Estimates, from a fitted model

For each compound: ML-estimated volume per atom [Å³ per atom]; ML-estimated thermal conductivity [W/(m K)]; ML-estimated enthalpy of formation [eV atom⁻¹]
BaCa₄Ni₂N₄, 19.11 2.5 -0.8
Co2.7Ru0.3Mo (P63/mmc), 11.97 15 -0.04
Hg₃NClF₅, 16.91 0.57 -1.2
Hf₂Si₃, 16.33 18 -0.71
ZnH₂C₄Se₆As₄, 21.9 2.1 0.22
Zr₂AgPtF₁₁, 15.40 1.1 -3.0
Li3Cu4Na4O22, 11.40 3.0 -0.9
As₃In₅, 25.4 5.4 -0.15
TiCoAsHO₅, 11.39 2.0 -1.9
LaCr₀.₉Mg₀.₁O₃, 11.72 4.4 -3.2
Sr₃Ge₂Pt₂, 25.9 10 -0.9
Al₄CoS₄, 17.82 2.7 -0.9
SrGaNbO₅, 13.35 2.0 -2.9
Na3GaB2O6, 11.34 2.1 -2.4
CsSeO₂F, 20.5 0.8 -1.7
Sr₂Ta₂O₆F, 13.67 2.1 -3.3
Cu₂Pt₃S₂, 15.77 4.2 -0.26
CsFeSi₃N₃O₃, 13.96 4.1 -1.9
Re2SnC10F2O10, 17.02 3.3 -0.8
Ca₃.₃₅Sm₀.₅₂₈Ce₀.₁₃₂Bi₃, 31.9 0.9 -1.0
CsPbSO₄F, 17.62 0.79 -1.9
Ca₂SeCl₂, 26.8 3.2 -2.6
Ca₀.₉₂Sr₀.₀₈Te, 32.3 3.7 -1.9
K4SiSe4, 31.9 0.8 -1.3
LiAlSbO₄(OH), 9.53 3.9 -2.2
KDy₂AgSe₄, 26.3 1.2 -1.7
NaFeAs₂H₂O₈, 11.30 2.7 -1.5
CsRbF₂, 24.4 0.9 -2.9
Ni₂AsClO₄, 13.09 5.5 -1.4
Tl₄Ge₂Te₅, 32.3 0.42 -0.27
NaLiCrSe4 (Pna21), 24.4 1.2 -0.79
In(GaIr)₂, 16.23 13 -0.41